Estimates, from a fitted model

# ML-estimated volume per atom [Å³]; ML-estimated room-temperature thermal conductivity [W/(m K)]; ML-estimated volume modulus [GPa]
H2K5NaO12S4 = 14.99 1.0 26.6
H22N17O10 = 9.47 1.7 9.6
SrAl9Ni = 18.71 32 72
Li3Y(BO3)2 (Pnnm) = 10.26 3.0 84
Na2PtF6 (P2_1/c) = 12.96 1.8 33.9
H4In4O10Ta2V4Zn = 11.96 2.0 104
Li3Sn20 = 25.9 34 45.6
NaMg2BAs2H2O10 = 10.39 2.5 74
KEuZnS3 = 24.7 1.8 36.9
Ba9Mn8O24 = 13.61 2.3 112
TeH6O4N2Cl4 = 14.80 1.1 12.0
K3Fe2S4 = 25.7 2.7 25.7
Cu(BF4)F = 12.07 2.7 21.0
As5S7O9 = 18.52 2.9 14.1
La2B5H9C4Se15 = 19.75 1.6 18.8
PrLiGa2 (Pnma) = 20.5 14 62
Ge0.995Si0.005Se = 22.9 1.8 36.7
Ta2V3.42Si0.58 = 14.96 11 199
H4BrC6NF6 (P-1) = 12.07 1.5 9.5
IO9Ru2Sr5 = 15.77 2.0 96
Li12Eu6Co2O17 = 10.84 3.4 104
Cu0.05Li0.95AuI4 = 33.1 0.69 16.4
TlAs5 = 25.3 1.1 25.5
LaAsS3 = 23.6 1.0 47.3
Nd3Si4Au4 = 19.76 17 110
Ni5Ge3W = 12.48 5.7 193
Ca3Ga2Cl2O5 = 15.23 3.3 83
Ba3Al6Si3As2S21 = 23.4 0.78 34.6
Na3Cu4Te2O12 (Pnma) = 11.96 3.2 72
BaBi2Cl2O9 = 16.31 0.9 37.5
LaSiI7 (P21) = 43.0 0.51 11.6
K2Si8Ni2O19 = 13.94 2.8 59